Surrogate-model predictions

Calculations on Fd$\bar{3}$m Si (100) deposited on Ibam SiS$_2$ (010) with surrogate r2SCAN+rVV10 yield a work of separation W$_{sep}$ of 0.3 J m⁻².
Calculations on P6/mmm MgB$_2$ (10$\bar{1}$1) deposited on P$\bar{3}$m1 CaMg$_2$As$_2$ (0001) with surrogate r2SCAN+rVV10 (remark: this method failed a lab check: work of separation) yield a work of separation W$_{sep}$ of 1 J m⁻².
Calculations on P63/m Si3N4(10-10) on F-43m BP(110) with surrogate r2SCAN+rVV10 yield a work of separation W$_{sep}$ of 2.2 J m⁻².
Calculations on P6$_3$/mmc Mg (0001) deposited on P4$_1$2$_1$2 Ti$_5$Si$_4$ (001) with surrogate r2SCAN+rVV10 yield a work of separation W$_{sep}$ of 2 J m⁻².
With surrogate r2SCAN+rVV10, we obtain for Fm$\bar{3}$m ThSe (100) deposited on Pna2$_1$ CdP$_2$ (100) (remark: this method failed a lab check: work of separation) a work of separation W$_{sep}$ of 0.7 J m⁻².
Calculations on Fm-3m Rh(110) on P4/mmm FePt(001) with surrogate r2SCAN+rVV10 yield a work of separation W$_{sep}$ of 4.5 J m⁻².
With surrogate r2SCAN+rVV10, we obtain for R3m NiS (02$\bar{2}$1) deposited on I$\bar{4}$2d AgAlTe$_2$ (101) (remark: this method failed a lab check: work of separation) a work of separation W$_{sep}$ of 0.5 J m⁻².
Calculations on an Au (111)/NaF (110) stack with surrogate r2SCAN+rVV10 (remark: this method failed a lab check: a work of adhesion's change between two substrates) yield a work of separation W$_{sep}$ of 0.5 J m⁻².
With surrogate r2SCAN+rVV10, we obtain for P6/mmm SrAg$_5$ (10$\bar{1}$0) deposited on I$\bar{4}$2d ZnSiAs$_2$ (100) (remark: this method failed a lab check: work of separation) a work of separation W$_{sep}$ of 1.2 J m⁻².
Calculations on Cmcm ZrSi$_2$ (001) deposited on F$\bar{4}$3m ZnTe (110) with surrogate r2SCAN+rVV10 (remark: this method failed a lab check: work of separation) yield a work of separation W$_{sep}$ of 0.7 J m⁻².
With surrogate r2SCAN+rVV10, we obtain for Pnma CoB (210) deposited on Pm$\bar{3}$m NdCd (100) a work of separation W$_{sep}$ of 3.7 J m⁻².
With surrogate r2SCAN+rVV10, we obtain for hexagonal NbSe2(0001) on a cubic Rb2PtCl6(111) substrate (remark: this method failed a lab check: work of separation) a work of separation W$_{sep}$ of 0.3 J m⁻².
Calculations on Fm$\bar{3}$m TaN (100) deposited on R$\bar{3}$m CsICl$_2$ (01$\bar{1}$2) with surrogate r2SCAN+rVV10 (remark: this method failed a lab check: work of separation) yield a work of separation W$_{sep}$ of 1.4 J m⁻².
Calculations on Cmcm BaPd (010) deposited on P4$_2$/mnm CrO$_2$ (101) with surrogate r2SCAN+rVV10 yield a work of separation W$_{sep}$ of 2.3 J m⁻².
Calculations on Pbcn Mo$_2$C (101) deposited on P$\bar{3}$m1 ZrTe$_2$ (0001) with surrogate r2SCAN+rVV10 yield a work of separation W$_{sep}$ of 1.7 J m⁻².
Calculations on Pnnm CaBr$_2$ (110) deposited on P4$_1$2$_1$2 SiO$_2$ (101) with surrogate r2SCAN+rVV10 yield a work of separation W$_{sep}$ of 1.7 J m⁻².
Calculations on Pm$\bar{3}$m HoMg (100) deposited on Fm$\bar{3}$m NaF (100) with surrogate r2SCAN+rVV10 (remark: this method failed a lab check: work of separation) yield a work of separation W$_{sep}$ of 0.6 J m⁻².
Calculations on Pmc2$_1$ AlGaN$_2$ (100) [wurtzite (11-20)] deposited on I4$_1$/amd HfSiO$_4$ (110) with surrogate r2SCAN+rVV10 yield a work of separation W$_{sep}$ of 1.4 J m⁻².
With surrogate r2SCAN+rVV10, we obtain for Fm$\bar{3}$m YH$_2$ (110) deposited on Fm$\bar{3}$m CsF (110) (remark: this method failed a lab check: work of separation) a work of separation W$_{sep}$ of 1 J m⁻².
With surrogate r2SCAN+rVV10, we obtain for Pm$\bar{3}$m RuAl (100) deposited on Pmmn RuB$_2$ (110) a work of separation W$_{sep}$ of 5.2 J m⁻².
Calculations on Fm$\bar{3}$m Cs$_2$TeBr$_6$ (100) deposited on R$\bar{3}$m NaHoS$_2$ (10$\bar{1}$4) with surrogate r2SCAN+rVV10 yield a work of separation W$_{sep}$ of 0.2 J m⁻².
Calculations on Fm$\bar{3}$m Ir (111) deposited on Fm$\bar{3}$m Cu (110) with surrogate r2SCAN+rVV10 yield a work of separation W$_{sep}$ of 3.9 J m⁻².
With surrogate r2SCAN+rVV10, we obtain for Fm$\bar{3}$m CdF$_2$ (111) deposited on R$\bar{3}$c InF$_3$ (0001) a work of separation W$_{sep}$ of 0.5 J m⁻².
With surrogate r2SCAN+rVV10, we obtain for Pm$\bar{3}$m ScRh$_3$ (110) deposited on F$\bar{4}$3m ZnSe (110) (remark: this method failed a lab check: work of separation) a work of separation W$_{sep}$ of 2.3 J m⁻².